Surrogate-model predictions

Q: What does ML-HSE06 give for the complex formed by potassium substituting for silicon and sulfur substituting for oxygen (K_Si–S_O) in quartz (SiO₂) (P3₂21, trigonal) (remark: shallow levels aren't counted)?
A: The (2−/3−) triple acceptor level above the valence band is 4.91 eV.

Q: What does estimated r2SCAN give for Feᵢ migration in SiC (P6₃mc, hexagonal) (4H, 1+ charge state)?
A: The migration barrier is 2.35 eV.